We used a machine-learned model to estimate what the named method would give for every value below; these are not calculations or measurements. Some random noise has been added.

System: C on a host lattice site placed at the Au (fcc)-on-Si(111) interface (remark: an idealized interface); functional: ML-r2SCAN; bulk-to-interface segregation energy: -0.9 eV.
For the complex formed by Na incorporated on the Hf sublattice and the F interstitial in monoclinic HfO2, we find the ML-HSE06 pairing energy for neutral pair from neutral constituents (energy released on pairing) to be about 0.54 eV.
Estimated segregation energy (dopant energy at the best interface site minus that inside the semiconductor) for a substitutional Sn atom at the buried interface of TiAl2-covered Si(110) (remark: an idealized interface) (ML-r2SCAN): 0.1 eV.
The binding energy of the complex for neutral pair from neutral constituents (energy released on pairing) that ML-HSE06 assigns to an interstitial S atom neighboring an interstitial Cr atom in Si is about 0.89 eV.
